Compound & Space group & System & Method & Remark & Result \\
\hline
LiScTi2O6 & R-3 & - & ML-PBE0 & - & ε$_{∞}$ 4.16 \\
amorphous Ba$_{0.69}$N$_{0.25}$H$_{0.06}$ (ρ = 2.696 g/cm³) & - & - & ML-r2SCAN+rVV10 & a learned potential made the glass & formation energy E$_{f}$ -0.37 eV atom⁻¹ \\
amorphous Ge55Y34Sc11 oxynitride with 5% N & - & - & an ML model of a learned potential & - & mass per unit volume 4.33 g/cm^3 \\
LaAlSi$_{2}$ & P6/mmm, no. 191 & neutral Si vacancy, Si-rich & ML-r2SCAN+rVV10 & - & energy of formation 0.33 eV \\
BaLaAgTe$_{2}$Se & C2/m, no. 12 & - & ML-r2SCAN+rVV10 & - & hole effective mass m$_{h}$* 0.70 m0 \\
GaAs0.4375Sb0.5625/GaP on GaP(001) & - & - & ML-HSE06 + spin-orbit coupling & this method failed a lab check & conduction-band offset (GaP minus GaAs$_{0.4375}$Sb$_{0.5625}$) 0.30 eV \\
2L-AlAsS$_{4}$ & - & - & ML-r2SCAN+rVV10 & this method failed a lab check & work of adhesion 0.215 J/m2 \\
Rb$_{2}$Cs$_{2}$IrO$_{4}$ & C2/m, no. 12 & - & ML-r2SCAN meta-GGA & - & hole effective mass m$_{h}$* 25.6 m0 \\
BiSbAs$_{2}$Se$_{6}$ & P1, no. 1 & - & ML-r2SCAN meta-GGA & - & electron effective mass 0.45 m0 \\
Sr$_{3}$ScGe$_{3}$RhO$_{12}$ & P1, no. 1 & - & ML-r2SCAN meta-GGA & - & hole effective mass m$_{h}$* 7.8 m0 \\
Ga$_{7}$Si$_{8}$AsO$_{28}$ & P1, no. 1 & - & ML-HSE06 hybrid DFT & - & predicted E$_{g}$ 4.93 eV \\
ordered ZnSiAs$_{0.5}$P$_{1.5}$ & C2, no. 5 & - & ML-r2SCAN, quasi-harmonic to first order & - & direction-averaged linear expansion coefficient α$_{L}$(300 K) computed with the r2SCAN functional 5.5 ppm/K \\
Ag$_{2}$BaGeSe$_{4}$ & Pmn2$_{1}$, no. 31 & temperature: 300 & ML-r2SCAN meta-GGA & - & isotope-pure κ$_{ph}$ at T = 300 K, averaged over directions (BTE, r2SCAN) 0.38 W m⁻¹ K⁻¹ \\
BeCu on top of GaN(10-10) & - & - & ML-r2SCAN meta-GGA & - & interface energy E$_{int}$ 0.73 J/m2 \\
V$_{7}$P$_{8}$ & P3$_{1}$21, no. 152 & - & ML-r2SCAN meta-GGA & - & shear elastic modulus 106 GPa \\
Pr$_{5}$Ni$_{24}$B$_{9}$ & Pmm2, no. 25 & (110) facet & ML-r2SCAN meta-GGA & - & specific surface energy 1.95 J/m2 \\
Zn2MgSeS6 & Cm & - & ML-HSE06 hybrid DFT & - & ε$_{∞}$ 5.56 \\
Ga$_{0.75}$In$_{0.25}$As/Al$_{0.4375}$Ga$_{0.5625}$As$_{0.6875}$P$_{0.3125}$ heterojunction, coherently strained to (001)-oriented GaAs & - & - & ML-HSE06 + spin-orbit coupling & this method failed a lab check & conduction-band offset (Al$_{0.4375}$Ga$_{0.5625}$As$_{0.6875}$P$_{0.3125}$ minus In$_{0.25}$Ga$_{0.75}$As) 0.49 eV \\
Hf$_{5}$Zr$_{6}$SiGe$_{5}$N$_{4}$ & I4mm, no. 107 & (100) facet & ML-r2SCAN meta-GGA & - & hydrogen adsorption energy calculated with the r²SCAN functional -0.85 eV \\
Ba$_{2}$HfS$_{4}$(001) with a LaRu$_{2}$(100) overlayer & - & - & ML-r2SCAN+rVV10 with HSE06 band edges & this method failed a lab check & Schottky barrier Φ$_{n}$ -0.72 eV \\
GeSi2O6 & C2/c & Cl on O's site & ML-r2SCAN with HSE06 band edges & further charges may be stable & (0/−) thermodynamic transition level above the valence band edge 4.49 eV \\
Er$_{2}$CoCuO$_{4}$ & R-3m, no. 166 & - & ML-r2SCAN meta-GGA & - & low-frequency dielectric constant 12.4 \\
Ca$_{3}$LaY$_{2}$Ga$_{3}$Ag$_{3}$ & I4mm, no. 107 & - & ML-r2SCAN meta-GGA & - & bulk modulus K 51.3 GPa \\
LuOBr & R-3m & - & ML-r2SCAN meta-GGA & - & low-frequency dielectric constant 8.6 \\